A fitted model's guesses for materials that may not exist (not simulated directly):

compound	theory	remark	barrier height Φ_Bn [eV]
hexagonal WC(10-10) on top of trigonal SrMg2Sb2(10-11)	ML-r2SCAN+rVV10 with HSE06 band edges	this method failed a lab check	0.9
fcc Au(100) on top of tetragonal ZnP2(001)	ML-r2SCAN+rVV10 with HSE06 band edges	this method failed a lab check	1.1
fcc Al(111) on top of rhombohedral GaF3(11-20), fit 2	ML-r2SCAN+rVV10 with HSE06 band edges	this method failed a lab check	1.1
fcc Al(100) on top of rhombohedral Bi2GeTe4(0001)	ML-r2SCAN+rVV10 with HSE06 band edges	this method failed a lab check	-0.5